compound  space group  system  theory  remark  result
CaZrO3  Pnma  Nb on Zr's site  ML-r2SCAN with HSE06 band edges  further charges may be stable  (+1/0) CTL above the VBM 4.45 eV
Tb4Y6Te15  C2/m  Tb/Te site exchange, charge: 0  ML-r2SCAN+rVV10  -  ΔE for site exchange of a nearby atom pair 5.67 eV
a-ZrO2 with an AuCa metal gate  -  -  ML-r2SCAN  a learned potential made the glass  work per unit area to separate the interface without relaxation 2.45 J m⁻²
Na5RhO2Se  P4/mmm  -  ML-r2SCAN  -  electronic dielectric constant 4.04
MoSiSe5  Cc  -  ML-HSE06  -  estimated band gap E_g 1.69 eV
HfSe2 monolayer in contact with Pd(110)  -  -  ML-r2SCAN+rVV10  -  energy per unit area to separate the interface into unrelaxed slabs 1.41 J m⁻²
LiTlS  P4/nmm  interstitial S, in the growth that favours it most  ML-r2SCAN+rVV10 with HSE06 band edges  further charges may be stable  formation energy (E_F = E_g/2) 1.21 eV
interface of Bi0.5La0.5LuO3 with BaSnO3, coherently strained to (001)-oriented Sr0.5Pb0.5ZrO3  -  -  an ML model of a dielectric-dependent hybrid+SOC  this method failed a lab check  valence band offset of La0.5Bi0.5LuO3 with respect to BaSnO3 1.50 eV
La4MoSi5O18  Pm  -  ML-HSE06  -  formation energy -3.12 eV per atom
Y4TiCrBiTe8 (10-1)  P21/m  -  ML-r2SCAN+rVV10  -  electron work function 4.22 eV
Na2BeSiSe4  Pc  -  ML-r2SCAN+rVV10  -  shear modulus 13.6 GPa
ZrPd3 on Si(001)  -  -  ML-r2SCAN  -  specific interfacial energy 0.71 J m⁻²
Pnma Cd2GeAs4(001) on P42/nmc HfO2(001)  -  -  ML-r2SCAN+rVV10 with HSE06 band edges  -  valence band offset of Cd2GeAs4 with respect to HfO2 3.74 eV
Sr3Sc2O6  I4/mmm  neutral oxygen vacancy defect, O-rich growth conditions  ML-r2SCAN+rVV10  -  formation energy 6.30 eV
Fr2PtGe2 (150)  Cmcm  -  ML-r2SCAN  -  ionization potential 2.04 eV
I4/mmm Sr2TiO4(001) on Fm-3m Pd(111)  -  -  ML-r2SCAN+rVV10  this method failed a lab check  work of separation 1.24 J m⁻²
Cs4La3CeS8  R-3m  -  ML-r2SCAN+rVV10  -  formation energy -2.19 eV per atom
WCu63  Fm-3m  -  ML-r2SCAN  -  K_0 166 GPa
NiAl(110) on top of Cr5B3(101), lattice match 2  -  -  ML-r2SCAN+rVV10  this method failed a lab check  work of separation 4.10 J m⁻²
interface of AgNbO3 with Pb0.5Sr0.5SnO3, coherently strained to (001)-oriented LaScO3  -  -  an ML model of a dielectric-dependent hybrid+SOC  this method failed a lab check  valence band offset of AgNbO3 with respect to Sr0.5Pb0.5SnO3 0.28 eV
amorphous Si55La42Ti3 oxide  -  -  ML-r2SCAN  a learned potential made the glass  estimated band gap including tail states 4.12 eV
ScNbO4  I41/amd  interstitial Nb, in the growth that favours it most  ML-r2SCAN with HSE06 band edges  further charges may be stable  formation energy (E_F = E_g/2) -0.27 eV
WBS3  R3m  interstitial Cu  an ML model of the study of a defect (r2SCAN+rVV10, against HSE06's band edges)  further charges may be stable  defect formation energy at mid-gap under the most favorable growth conditions 2.15 eV
SiPd2Au2  C2/m  -  ML-r2SCAN  -  Drude plasma frequency 5.57 eV
Sr2MnSbO6  P212121  -  ML-r2SCAN+U and HSE06  -  electronic dielectric constant 4.16
Nb2Mo4O17 (021)  P-1  -  ML-r2SCAN  -  E_surf 0.47 J m⁻²
YTaCo2  P4/mmm  -  ML-r2SCAN  -  Drude plasma frequency 3.45 eV
VTc(111)/BiNbO4(010) Schottky contact  -  -  ML-r2SCAN+rVV10 with HSE06 band edges  this method failed a lab check  n-type SBH 0.94 eV
Si6SnGa5 (123)  Immm  -  ML-BEEF-vdW, on RPBE's structures  -  energy of adsorption E_ad of hydrogen at the BEEF-vdW level -0.30 eV
Zr6ReAl2  P-62m  -  ML-r2SCAN  -  Drude plasma frequency 2.96 eV
Al in Ru at 900 K  -  -  ML-r2SCAN  -  GB segregation free energy -0.36 eV
Dy6Zr4Ga2Se3S4  C2/m  -  ML-r2SCAN  -  Drude plasma frequency 2.86 eV